These calculated values have been blurred a little, so none is exact

crystal  symmetry  case  theory  remark  result
Hf0.5Zr0.5O2 in hafnia's polar orthorhombic form, with Hf and Zr in alternate (001) planes  -  Au_int^-1  approximate r2SCAN  In r2SCAN a form with the displaced host atom further from the guest, or the host further rearranged, lies up to 0.1 eV below the lowest compact form  migration barrier (along [1 0 0]) 1.61 eV
wurtzite AlN  -  Ca on Al's site next to Ge on Al's site  approximate HSE06  -  pair binding energy for a Fermi level at mid-gap 0.61 eV
monoclinic HfO2  -  Ba on the Hf sublattice directly beside a single Li interstitial  approximate HSE06  at or just beyond a band edge in HSE06  -1/-3 level, VBM-referenced 5.47 eV
4H-SiC  P63mc  C_Si substitutional defect with a vacant Si site as its nearest neighbour  approximate HSE06  C_Si–v_Si can rearrange into a lower defect; v_Si can rearrange into a lower defect  pair binding energy (C_Si(0) + v_Si(0) → C_Si–v_Si(0)) 0.21 eV
sapphire (Al2O3)  -  Ca on Al's site next to Zn on Al's site  approximate HSE06  -  energy released by the reaction Ca_Al(-1) + Zn_Al(0) → Ca_Al–Zn_Al(-1) 0.1 eV
alpha-quartz GeO2  -  Hf atom occupying a Ge site paired with Hf on the Ge site  approximate HSE06  -  binding energy (positive if they attract) (Hf_Ge(0) + Hf_Ge(0) → Hf_Ge–Hf_Ge(0)) -0.33 eV
β-Ga2O3  C2/m  In on Ga's site next to a vacancy of Ga  approximate HSE06  In_Ga–v_Ga can rearrange into a lower defect  -1/-2 ionization level above the VBM 2.25 eV
wurtzite BeO  -  Zn_Be with a neighbouring V_Be carrying total charge -2  approximate r2SCAN  -  energy barrier for diffusion (excluding formation) (within the (0 0 1) plane) 1.23 eV
hexagonal La2O3  P-3m1  nearest-neighbor pair of Zr in place of one La atom and Y in place of one La atom  approximate HSE06  -  binding energy (positive if they attract) (Y_La(0) + Zr_La(+1) → Y_La–Zr_La(+1)) 0.13 eV
bulk hexagonal BN  -  N at a site normally held by B paired with a single Mg atom replacing B at nearest-neighbour distance  approximate HSE06  -  binding energy of the -1 complex 0.44 eV
α-quartz SiO2  P3221  N on O's site next to P on Si's site  approximate HSE06  -  binding energy (positive if they attract) (N_O(-1) + P_Si(+1) → N_O–P_Si(0)) 2.66 eV
CaF2  Fm-3m  0 state of O(F) diffusing via V(F), fluorite-type  approximate r2SCAN  -  migration barrier (in all three dimensions) 1.04 eV
diamond  -  As in place of one C atom next to P substituting for C  approximate HSE06  As_C–P_C(0) has rearranged away from the named sites; the host may rearrange around As_C–P_C(0)  energy gain upon As_C(0) + P_C(0) → As_C–P_C(0) 1.34 eV
CuAu-I ordered InGaAs2  P-4m2  one Si atom in place of a host In atom with a single In vacancy as its nearest neighbour, an ordered alloy  approximate HSE06  -  transition level below conduction band (-1/-2) 0.13 eV
silicon  -  interstitial Ni atom in the first coordination shell of substitutional Ga on the Si site  approximate HSE06  -  0/-1 charge-state transition energy above the VBM 0.53 eV
diamond-cubic Ge  Fd-3m  nearest-neighbour pair of one Ga atom in place of a host Ge atom and one Al atom in place of a host Ge atom  approximate HSE06  Al_Ge–Ga_Ge(0) may not be converged  complex binding energy, Al_Ge(-1) + Ga_Ge(-1) + 2 h⁺ → Al_Ge–Ga_Ge(0) 0.08 eV